Surrogate-model predictions

{"compound": "InGaZnO4", "space_group": "P2/m", "system": "vanadium migration by the interstitial mechanism, ordered crystalline, charge +5", "method": "ML-DFT-r2SCAN", "migration barrier [eV]": 1.62}